Surrogate-model predictions

monoclinic HfO2 [P21/c], Al on Hf's site next to Lu on Hf's site
functional: estimated HSE06
remark: shallow levels aren't counted
transition level below conduction band (0/-2): 4.26 eV